Estimates from a network trained on simulations for possibly hypothetical materials (not first-principles results):

Q: What does ML-r2SCAN+rVV10 with HSE06 band edges give for a HfTe2 contact to 1L HfS2 (remark: this method failed a lab check)?
A: The n-type Schottky barrier is 0.26 eV.

Q: What does ML-r2SCAN+rVV10 with HSE06 band edges give for a Ti(10-11) contact to 1L BiOCl (remark: this method failed a lab check)?
A: The n-type Schottky barrier is 0.50 eV.

Task: estimate the ML-r2SCAN+rVV10 with HSE06 band edges result for a Fe(110) contact to 1L phosphorene (remark: this method failed a lab check).
Answer: n-type Schottky barrier 0.60 eV

Q: What does ML-r2SCAN+rVV10 with HSE06 band edges give for monolayer BiOCl on NiSi2(110) (remark: this method failed a lab check)?
A: The n-type Schottky barrier is -0.07 eV.

Q: What does ML-r2SCAN+rVV10 with HSE06 band edges give for a Zn(0001) contact to 1L Sb2Te3 (remark: this method failed a lab check)?
A: The n-type Schottky barrier is -0.18 eV.

Task: estimate the ML-r2SCAN+rVV10 with HSE06 band edges result for monolayer MoS2 on Pd(111) (remark: this method failed a lab check).
Answer: n-type Schottky barrier 0.93 eV

Q: What does ML-r2SCAN+rVV10 with HSE06 band edges give for monolayer PdSe2 on Ag(100) (remark: this method failed a lab check)?
A: The n-type Schottky barrier is 0.68 eV.

Task: estimate the ML-r2SCAN+rVV10 with HSE06 band edges result for an Os(10-10) contact to 1L GaTe (remark: this method failed a lab check).
Answer: n-type Schottky barrier 0.85 eV